These calculated values have been blurred a little, so none is exact.

Note that the approximate r2SCAN+rVV10 with HSE06 band edges VBM of PtSSe relative to WSTe for monolayer WSTe stacked on monolayer PtSSe (remark: this method failed a lab check: barrier for holes) is -1.62 eV.
Next is substitutional P on Ge site 3 (4 Ti, 2 Ge and 1 Si neighbors) in the amorphous Ti0.50(Si,Ge)0.50 contact film on Si0.5Ge0.5 (sample 4), where approximate r2SCAN (Ansatz, unrelaxed) puts the impurity segregation energy from the bulk at -1.24 eV.
The value we adopt for the approximate r2SCAN Gibbs free energy of grain boundary segregation of F in Ag at 850 K is -0.7 eV.
With exchange and correlation described by approximate r2SCAN, the minimum segregation energy for Be-doped Cu at 400 K is -0.60 eV.
The approximate HSE06 + spin-orbit coupling number for the CBM of Si0.9375Ge0.0625 relative to Si0.75Ge0.25 of a Si1−xGex (x = 0.25)/Si1−xGex (x = 0.0625) heterostructure, coherently strained to (001)-oriented Si0.9375Ge0.0625 is 0.22 eV.
What does approximate r2SCAN (VASP, unrelaxed) give for the impurity segregation energy from the bulk of Se substituted for Ge in an amorphous Ti0.50(Si,Ge)0.50 contact layer on Si0.5Ge0.5 (wide sample 3, site 1, 5 Ti and 1 Ge neighbors)? about -2.9 eV.
The approximate r2SCAN functional places the formation energy of a vacancy for vacancy-mediated cobalt diffusion on the gold sublattice in Au at about 0.07 eV.
For zinc occupying the germanium site at the interface of GaAs grown on (001)-oriented germanium (1.55×10¹⁴ cm⁻²), the approximate r2SCAN total energy with the impurity replacing Ge in the first atomic layer of Ge minus that with it at the main interface site is about 0.0 eV.
At the approximate r2SCAN+rVV10 with HSE06 band edges level, the VBM of CdSe relative to GeS for F-43m CdSe(110) on Pnma GeS(100) is about -0.54 eV.
